Calculated results with some random noise added

crystal & symmetry & case & method & remark & -1/-2 level relative to the VBM [eV] \\
\hline
β-Si3N4 & P63/m & Al on Si's site next to Hf on Si's site & approximate HSE06 & some electrons of Al_Si–Hf_Si(-2) may be the host's own & 5.79 \\